Values estimated by a neural network (not simulated directly):

SiGe (46.875% Ge)/GaAs heterostructure grown on Ge(001); ML-HSE06+SOC (remark: this method failed a lab check); hole barrier from the first layer into the second: 0.19 eV
YBi3Se6 (space group P21/m), Mg on Y's site, in the growth that favours it most; ML-r2SCAN+rVV10 with HSE06 band edges (remark: further charges may be stable); formation energy with Fermi level in mid gap: 0.47 eV
YCuTeS (space group P21/c), Sc_{S}, at the chemical potential limit most favorable to the defect; ML-r2SCAN with HSE06 band edges (remark: further charges may be stable); formation energy with Fermi level in mid gap: 3.68 eV
Sr3Al12FeCo7 (space group I4/mcm), (112) slab; ML-DFT (r2SCAN); work function: 3.28 eV
Rb3NbTeS3 (space group Pmc21); ML-hybrid DFT (HSE06); predicted band gap: 2.75 eV
Sm3Ir3Sb4 (space group I-43d), (211) surface; ML-DFT (r2SCAN); surface energy: 1.14 J/m²
Ta0.51Si0.44Ti0.05O2.255 glass; ML-r2SCAN+rVV10 (remark: a learned potential made the glass); Young's modulus: 76 GPa
SiTiOxNy glass (Si:Ti = 75:25, O:N = 91:9); an ML model of a learned potential; density: 2.55 g/cm³